Properties predicted by machine learning for known or invented materials.

When MgIn2(BO3)2 [P-1] is calculated with ML-DFT-r2SCAN (remark: without LO-TO splitting), the highest zone-center phonon is 1324 cm⁻¹.
When Cl$_{6}$Hg$_{3}$Se$_{2}$Zr [P2$_{1}$/c, monoclinic] is calculated with ML-r2SCAN+rVV10 (remark: without LO-TO splitting), the highest zone-center phonon is 321 cm⁻¹.
When Al$_{4}$As$_{3}$Sb [P$\bar{6}$2m, hexagonal] is calculated with ML-r2SCAN+rVV10 (remark: without LO-TO splitting), the highest zone-center phonon is 401 cm⁻¹.
We ran ML-DFT-HSE06 on AlO$_{6}$Ta$_{2}$ [P4$_{2}$/mnm, tetragonal] (remark: without LO-TO splitting) and found that its highest zone-center phonon is 874 cm⁻¹.